Task: estimate the ML-DFT-r2SCAN result for a neutral missing F atom in FRh3Si2 (space group Imma, #74) (F-rich chemical potentials).
Answer: formation energy E_f 2.83 eV

Q: What does ML-DFT-r2SCAN give for PtPd6Au17 intermetallic (space group Immm, #71)?
A: The rigidity modulus is 32.1 GPa.